At the ML-r2SCAN+rVV10 level, the AgTe₂Br homobilayer (remark: this method failed a lab check) shows a work of separation of 0.343 J/m².

According to ML-r2SCAN+rVV10, Ag₂CdSiTe₂S₂ in C2 has a shear modulus of 14.5 GPa.

At the ML-r2SCAN level, Al₃S₄(SH) in C2 shows a shear modulus of 24.5 GPa.

According to ML-r2SCAN, Ti₃Ni on SiO₂ (remark: a learned potential made the glass) has a unrelaxed work of separation of 3.00 J/m².